Estimates, from a fitted model

# ML-estimated volume per atom [Å³]
LaAsO: 20
B$_{12}$AlO$_5$: 8.2
RbSn$_2$: 37
Ag$_{0.2}$Cu$_{0.8}$P$_2$: 16.9
Ho$_4$MgW$_2$Ge$_4$: 20
Ba$_2$SrCu$_3$P$_8$O$_{26}$: 12.8
Nb$_{0.085}$PbSe$_3$Ta$_{0.4819}$Ti$_{0.15}$Zn$_{0.283}$ (P4mm): 26
Eu3Si2IO8: 14.4
RbYbCr$_2$O$_8$: 16.1
AgAlF$_6$: 12.1
H0.03C9SeNClF4.97: 13.9
CdNi$_2$S: 14.5
Tutton's salt Cs2MnH12S2O14: 12.0
GaSiP$_3$: 18.2
Rb$_2$SiAu: 34
RbZn9B6ClO21: 12.4
Ni$_4$Si$_2$O$_7$(OH)$_2$: 9.7
Ba$_{0.99}$Cd$_{0.01}$Se: 36
CdP2O2N8H4: 10.9
BaV2SiS8: 23
NaNiF: 12.5
K5NdTlF11: 18.1
Hg$_2$F$_2$Fe$_2$OSe$_2$: 17.4
SrLi$_2$VP$_2$O$_9$: 11.6
Co4Sm3Ge4: 17.4
RbNd$_2$CuTe$_4$: 33
GdH$_2$SeNO$_7$: 12.1
C8BrN2F3: 14.0
TiSiAu: 15.7
CeTiFe$_{11}$H: 12.7
NaCrBP$_2$O$_{11}$: 12.9
AlBr$_2$MnSb$_2$: 30